Properties predicted by machine learning for real and hypothetical materials:

Q: What does ML-DFT (r2SCAN) give for TiPt8/N-terminated diamond (001)?
A: The interfacial energy is 3.70 J/m2.